At the ML-r²SCAN+SOC level, trigonal LiAcW2O8 in P-3m1 shows a r²SCAN bandgap including SOC of 5.16 eV.
At the ML-r²SCAN+SOC level, YCaON in Pcca shows a r²SCAN bandgap including SOC of 1.68 eV.